# Approximate values from a learned model for real and hypothetical materials

YZnIr in P4/nmm, #129 was studied in ML-r²SCAN, where its plasma frequency equals 3.65 eV.
Within ML-r²SCAN, Sc4GaC2 in Cmcm, #63 is found to have a plasma frequency of 2.66 eV.
Within ML-r²SCAN, Ag5Mg5Ga2 in C2/m, #12 is found to have a plasma frequency of 6.21 eV.
Within ML-r²SCAN, Ra4Ag3NbO12 in R-3m, #166 is found to have a plasma frequency of 1.59 eV.
NaSc4Zn14Ga6Pt2 in P-4m2 was studied in ML-r²SCAN, where its plasma frequency equals 3.62 eV.
Within ML-r²SCAN, HfPd4Zn3 in P4/mmm, #123 is found to have a plasma frequency of 4.90 eV.
Within ML-r²SCAN, Al9Zn4GaGePd37 in P1 is found to have a plasma frequency of 3.27 eV.
Within ML-r²SCAN, Y11Mg3P2RhCS4 in C2/m is found to have a plasma frequency of 2.03 eV.
Within ML-r²SCAN, Ba2Ni2Cu in Cm is found to have a plasma frequency of 2.53 eV.
Sr3Ga4Si2 in P3m1 was studied in ML-r²SCAN, where its plasma frequency equals 3.03 eV.
Sr2Au3Zn4Al in P-4m2 was studied in ML-r²SCAN, where its plasma frequency equals 4.98 eV.
Within ML-r²SCAN, Mg4Al3 in P-3 is found to have a plasma frequency of 6.82 eV.
Ba20Sr3YIn12 in I4/mmm, #139 was studied in ML-r²SCAN, where its plasma frequency equals 1.43 eV.
Within ML-r²SCAN, Nb3Ru4In in R-3m, #166 is found to have a plasma frequency of 2.77 eV.
Zr2Rh2Au in P4/mbm was studied in ML-r²SCAN, where its plasma frequency equals 3.89 eV.
InHf3N2 in P63/mmc, #194 was studied in ML-r²SCAN, where its plasma frequency equals 2.96 eV.
Within ML-r²SCAN, Mg3Cu3Ni8As4 in P-3m1, #164 is found to have a plasma frequency of 3.69 eV.
CrFeZnGa in F-43m, #216 was studied in ML-r²SCAN, where its plasma frequency equals 4.21 eV.
BaPtIn in Pnma, #62 was studied in ML-r²SCAN, where its plasma frequency equals 3.35 eV.
Within ML-r²SCAN, Zr4Co2C in Fd-3m, #227 is found to have a plasma frequency of 1.49 eV.
Li3Zn2CuNiIr10S3 in Pmn21, #31 was studied in ML-r²SCAN, where its plasma frequency equals 3.24 eV.
Within ML-r²SCAN, Pd4PtAg5 in C2/m, #12 is found to have a plasma energy in r2SCAN of 5.12 eV.
ScPu3Al8 in P3m1, #156 was studied in ML-r²SCAN, where its plasma frequency equals 1.78 eV.
Within ML-r²SCAN, Hf2Pd2Ge in P4/mbm, #127 is found to have a plasma frequency of 3.92 eV.